At the ML-r2SCAN+rVV10 level, amorphous Hf47La32Ta21 oxide (remark: a learned potential made the glass) shows a Young's modulus of 109 GPa.
At the ML model of a dielectric-dependent hybrid + spin-orbit coupling level, β-Al0.5Ga1.5O3/β-Al1.25Ga0.75O3 on β-In0.5Ga1.5O3(001) (remark: this method failed a lab check) shows an electron barrier from the first layer into the second of 0.66 eV.
According to an ML model of a dielectric-dependent hybrid + spin-orbit coupling, Sr$_{0.5}$Pb$_{0.5}$Zr$_{0.5}$Sn$_{0.5}$O$_3$/LaYO$_3$, strained to KNbO$_3$ (001) (remark: this method failed a lab check) has an electron barrier from the first layer into the second of 2.36 eV.
According to ML-r2SCAN, rhombohedral CaIn$_2$O$_6$Sn (R3, rhombohedral) has an electronic permittivity of 4.01.